Surrogate-model predictions (not simulated directly).

crystal; symmetry; system; theory; remark; result
C2 Hf2 Mo1 O12 Se1; No. 14; -; ML-r²SCAN; -; high-frequency dielectric constant ε_∞ 3.45
Cs7 O20 Sr4 Ta6; No. 139; -; ML-r²SCAN+rVV10; -; predicted bandgap energy 0.00 eV
PtP2O6; P43212; -; ML-GW (G0W0 from r²SCAN); -; predicted bandgap energy 5.52 eV
Ge1 Li1 N4 Na1 W1; No. 82; -; ML-HSE; -; high-frequency dielectric constant ε_∞ 4.98
β-Ga₀.₇₅Al₁.₂₅O₃/β-Al₁.₂₅In₀.₅Ga₀.₂₅O₃ heterostructure (substrate: β-Ga₂O₃(−201)); -; -; an ML model of a dielectric-dependent hybrid + SOC; this method failed a lab check; valence band offset of the first layer with respect to the second layer -0.38 eV
B1 C2 F2 Li1 O4; No. 63; -; ML-r²SCAN; -; E_form -1.96 eV/atom
Co3 Si2 Y1; No. 191; (10-10) face; ML-r²SCAN; -; r²SCAN adsorption energy of OH -2.14 eV
As1 Mo1 O4; No. 63; temperature: 300 K; ML-r²SCAN+U; -; κ_lat without phonon-isotope scattering 16.9 W/m-K